Estimated by a model fitted to DFT

{"formula": "Ta₂C (011̄1) (P3̄m1)/NdCd (111) (Pm3̄m) interface", "xc": "ML-estimated r²SCAN+rVV10", "work of separation [J/m²]": 2.6}
{"formula": "NbIr (101) (P4/mmm)/MoO₂ (100) (P2₁/c) interface", "xc": "ML-estimated r²SCAN+rVV10", "work of separation [J/m²]": 3.1}
{"formula": "I-42d CdSnAs2(101) on I-42d AgInSe2(101)", "xc": "ML-estimated r²SCAN+rVV10", "work of separation [J/m²]": 0.8}
{"formula": "Bi₂Ir₂O₇ (100) (Fd3̄m)/In (001) (I4/mmm) interface", "xc": "ML-estimated r²SCAN+rVV10", "work of separation [J/m²]": 2}
{"formula": "YSi₂ (101̄0) (P6/mmm)/LaInO₃ (100) (Pnma) interface", "xc": "ML-estimated r²SCAN+rVV10", "remark": "this method failed a lab check: work of separation", "work of separation [J/m²]": 1.2}
{"formula": "C (0001) (P6₃/mmc)/BaAl₂Te₄ (100) (P4/nbm) interface", "xc": "ML-estimated r²SCAN+rVV10", "remark": "this method failed a lab check: work of separation", "work of separation [J/m²]": 0.2}
{"formula": "CsS (101) (Immm)/KF (100) (Fm3̄m) interface", "xc": "ML-estimated r²SCAN+rVV10", "work of separation [J/m²]": 0.2}
{"formula": "R-3 In6WO12(0001) on P-3m1 PtS2(0001)", "xc": "ML-estimated r²SCAN+rVV10", "work of separation [J/m²]": 0.4}
{"formula": "Pm-3m TbHg(111) on Pm-3m Ti3AlC(111)", "xc": "ML-estimated r²SCAN+rVV10", "work of separation [J/m²]": 3}
{"formula": "PdCu₃ (111) (Pm3̄m)/Ni (110) (Fm3̄m) interface", "xc": "ML-estimated r²SCAN+rVV10", "work of separation [J/m²]": 3.5}
{"formula": "Fm-3m CeO2(110) on P63/mmc K3Sb(0001)", "xc": "ML-estimated r²SCAN+rVV10", "work of separation [J/m²]": 0.9}
{"formula": "Pm-3m ScPt3(111) on Pmmn Cu3Sn(100)", "xc": "ML-estimated r²SCAN+rVV10", "work of separation [J/m²]": 3.4}
{"formula": "LuMg (100) (Pm3̄m)/PbSe (100) (Fm3̄m) interface", "xc": "ML-estimated r²SCAN+rVV10", "remark": "this method failed a lab check: work of separation", "work of separation [J/m²]": 2.5}
{"formula": "ZnS (100) (F4̄3m)/MnTiO₃ (011̄2) (R3̄) interface", "xc": "ML-estimated r²SCAN+rVV10", "work of separation [J/m²]": 1.3}
{"formula": "Sb₂S₃ (100) (Pnma)/ZnSe (100) (F4̄3m) interface", "xc": "ML-estimated r²SCAN+rVV10", "work of separation [J/m²]": 0.3}
{"formula": "ScB₁₂ (110) (Fm3̄m)/GeSe (001) (Pnma) interface", "xc": "ML-estimated r²SCAN+rVV10", "remark": "this method failed a lab check: work of separation", "work of separation [J/m²]": 1.3}
{"formula": "Sc(0001) on OsO2(101) (rutile structure)", "xc": "ML-estimated r²SCAN+rVV10", "remark": "this method has passed no lab check, and failed one on pairs that react", "work of separation [J/m²]": 5.8}
{"formula": "Ti₃AlC (100) (Pm3̄m)/TiAl (101) (P4/mmm) interface", "xc": "ML-estimated r²SCAN+rVV10", "work of separation [J/m²]": 3.5}
{"formula": "YGe (010) (Cmcm)/PtCoO₂ (011̄2) (R3̄m) interface", "xc": "ML-estimated r²SCAN+rVV10", "work of separation [J/m²]": 2.7}
{"formula": "LuPd (100) (Pm3̄m)/LaGa₂ (101̄2) (P6/mmm) interface", "xc": "ML-estimated r²SCAN+rVV10", "work of separation [J/m²]": 2.2}
{"formula": "Pt₃Sn (111) on a Ga-terminated 211 MAX-type Ti₂GaC (0001) substrate", "xc": "ML-estimated r²SCAN+rVV10", "remark": "this method has passed no lab check, and failed one on pairs that react", "work of separation [J/m²]": 3.2}
{"formula": "NiTe₂ (0001) (P3̄m1)/Ca₃SiO (110) (Pnma) interface", "xc": "ML-estimated r²SCAN+rVV10", "remark": "this method failed a lab check: work of separation", "work of separation [J/m²]": 1.5}
{"formula": "ScPt (110) (Pm3̄m)/Mg₂Si (110) (Fm3̄m) interface", "xc": "ML-estimated r²SCAN+rVV10", "remark": "this method failed a lab check: work of separation", "work of separation [J/m²]": 2.3}
{"formula": "Ti₈C₅ (011̄2) (R3̄m)/ZrTe₃ (001) (P2₁/m) interface", "xc": "ML-estimated r²SCAN+rVV10", "work of separation [J/m²]": 1.9}
{"formula": "Pt₆Si₅ (001) (P2₁/m)/Bi₂Ir₂O₇ (111) (Fd3̄m) interface", "xc": "ML-estimated r²SCAN+rVV10", "work of separation [J/m²]": 2.8}
{"formula": "Bi (0001) (R3̄m)/AgBr (100) (Fm3̄m) interface", "xc": "ML-estimated r²SCAN+rVV10", "remark": "this method failed a lab check: work of separation", "work of separation [J/m²]": 0.5}
{"formula": "Nd (0001) (P6₃/mmc)/RbLuS₂ (0001) (R3̄m) interface", "xc": "ML-estimated r²SCAN+rVV10", "remark": "this method failed a lab check: work of separation", "work of separation [J/m²]": 0.3}
{"formula": "TiSi₂ (010) (Cmcm)/Cu (110) (Fm3̄m) interface", "xc": "ML-estimated r²SCAN+rVV10", "work of separation [J/m²]": 3.6}
{"formula": "LaP (100) (Fm3̄m)/SnF₃ (110) (Fm3̄m) interface", "xc": "ML-estimated r²SCAN+rVV10", "work of separation [J/m²]": 0.8}
{"formula": "YPt₃ (111) (Pm3̄m)/SrMg₂N₂ (0001) (P3̄m1) interface", "xc": "ML-estimated r²SCAN+rVV10", "remark": "this method failed a lab check: work of separation", "work of separation [J/m²]": 1.9}
{"formula": "Cu₂SnTe₃ (010) (Imm2)/Pt₂B (0001) (P6₃/mmc) interface", "xc": "ML-estimated r²SCAN+rVV10", "work of separation [J/m²]": 1.7}
{"formula": "LaAlO₃ (101̄4) (R3̄c)/LaTaO₄ (001) (P2₁/c) interface", "xc": "ML-estimated r²SCAN+rVV10", "work of separation [J/m²]": 1.8}